Machine-learning estimates, not calculations

Q: What does ML-predicted r2SCAN+rVV10 give for R-3m Pt3Te4(0001) on P-3m1 SrZn2P2(0001) (remark: this method failed a lab check: work of separation)?
A: The work of separation is 0.8 J/m².

Q: What does ML-predicted r2SCAN+rVV10 give for HgCdO₂(100) covered by Ba₃As₁₄(010)?
A: The work of separation is 0.5 J/m².